Machine-learning estimates, not calculations

Within ML-HSE06, a complex of a Zn atom occupying a Ga lattice site and interstitial N (Zn(Ga)–N(i)) in monoclinic gallium(III) oxide (remark: shallow levels aren't counted) is found to have a transition level above valence band (+3/+2) of 0.14 eV.
Within surrogate HSE06, migration of the W interstitial in ordered zinc blende InGaAs2 (P-4m2, tetragonal) (+6 charge state) is found to have a migration barrier of 2.11 eV.
Migration of the C interstitial in zinc blende cadmium telluride (F-43m, cubic) (-1 charge state) was studied in surrogate r2SCAN, where its migration barrier equals 0.74 eV.
As on Zr's site next to Si on O's site in HfZrO4 (Pc) (an ordered alloy) was studied in estimated HSE06, where its binding energy (positive if they attract) (As_Zr(+1) + Si_O(0) → As_Zr–Si_O(+1)) equals 2.44 eV.
Within estimated HSE06, Fe on Zn's site next to Li on Zn's site in wurtzite ZnO (P63mc) (remark: shallow levels aren't counted) is found to have a transition level above valence band (0/-1) of 2.35 eV.
A complex of a Pd atom occupying a Si lattice site and a Se atom occupying a Si lattice site (Pd(Si)–Se(Si)) in 3C-silicon carbide (F-43m, cubic) was studied in surrogate HSE06, where its binding energy (positive if they attract) (Fermi level at mid-gap) equals 1.02 eV.
P on Ga's site next to interstitial H in zinc-blende GaAs (F-43m) was studied in ML-HSE06 (remark: shallow levels aren't counted), where its transition level above valence band (+1/-1) equals 1.26 eV.
Within ML-predicted HSE06, V(Zr)-mediated Ca(Zr) diffusion in tetragonal zirconium dioxide (P42/nmc, tetragonal) (-6 charge state) is found to have a migration barrier of 2.93 eV.
Migration of the Co interstitial in rutile germania (P42/mnm, tetragonal) (+1 charge state) was studied in ML-estimated r2SCAN, where its migration barrier equals 0.49 eV.
A complex of a La atom occupying a Ga lattice site and a Li atom occupying a Ga lattice site (La(Ga)–Li(Ga)) in alpha-gallium nitride was studied in surrogate HSE06, where its binding energy (positive if they attract) (La_Ga(0) + Li_Ga(0) → La_Ga–Li_Ga(0)) equals 0.93 eV.
Within surrogate HSE06, a complex of a Ta atom occupying a Hf lattice site and interstitial K (Ta(Hf)–K(i)) in monoclinic hafnia (P21/c, monoclinic) is found to have a binding energy (positive if they attract) (Ta_Hf(0) + K_i(+1) → Ta_Hf–K_i(+1)) of 0.19 eV.
Within estimated HSE06, a complex of a C atom occupying a Sb lattice site and a Zn atom occupying a Ga lattice site (C(Sb)–Zn(Ga)) in zinc blende gallium antimonide (F-43m, cubic) is found to have a binding energy (positive if they attract) (between neutral defects) of -0.21 eV.